Estimated by a model fitted to DFT

crystal  space group  case  method  result
GaAs  -  O_As-F_i complex  ML-HSE06  pairing energy for n-type limit, EF = Ec (energy cost of separating the pair) 0.58 eV
cuprite Cu2O  -  Sb_Cu-Ta_Cu complex  surrogate HSE06  pairing energy for Sb_Cu^{0} + Ta_Cu^{0} → (Sb_Cu–Ta_Cu)^{0} (energy cost of separating the pair) 0.48 eV
zinc-blende ZnS  F-43m  Li on Zn's site next to O on S's site  ML-HSE06  pairing energy for Li_Zn^{-} + O_S^{0} → (Li_Zn–O_S)^{-} (energy cost of separating the pair) 0.49 eV
h-BN  P63/mmc  F on N's site next to interstitial Be  surrogate HSE06  pairing energy for F_N^{2-} + Be_i^{0} → (F_N–Be_i)^{2-} (energy cost of separating the pair) 3.13 eV
zinc-blende GaSb  F-43m  Ag on Ga's site next to interstitial Fe  surrogate HSE06  pairing energy for Ag_Ga^{-} + Fe_i^{+} → (Ag_Ga–Fe_i)^{0} (energy cost of separating the pair) 0.57 eV
α-Al2O3  -  Ca_Al-Nb_Al complex  surrogate HSE06  pairing energy for EF = Ev + Eg/2 (energy cost of separating the pair) 0.84 eV
rutile SnO2  P42/mnm  Al on Sn's site next to Si on O's site  ML-HSE06  pairing energy for Al_Sn^{-} + Si_O^{4+} → (Al_Sn–Si_O)^{3+} (energy cost of separating the pair) 2.97 eV
wurtzite GaN  P63mc  P on Ga's site next to interstitial N  ML-predicted HSE06  pairing energy for P_Ga^{2+} + N_i^{+} → (P_Ga–N_i)^{3+} (energy cost of separating the pair) -0.91 eV